monoclinic Cs1 F4 Rb2 Tl1 (P2/m) | ML-hybrid DFT (HSE06) | estimated energy band gap: 5.27 eV